Estimates from a network trained on simulations for possibly hypothetical materials:

Calculations on YPt2RuB (P4/mmm, tetragonal) with ML-DFT-r2SCAN yield a ρλ along the most favorable axis of 56.8 ×10⁻¹⁶ Ω m².

With ML-DFT-r2SCAN, we obtain for V2Au3Zn (R-3m) a ρλ along the most favorable axis of 16.7 ×10⁻¹⁶ Ω m².

Calculations on NbNi2Rh (Cmcm) with ML-DFT-r2SCAN yield a ρλ along the most favorable axis of 24.1 ×10⁻¹⁶ Ω m².

Calculations on Sr2BaAu6 (P6/mmm, hexagonal) with ML-DFT-r2SCAN yield a ρλ along the most favorable axis of 17.8 ×10⁻¹⁶ Ω m².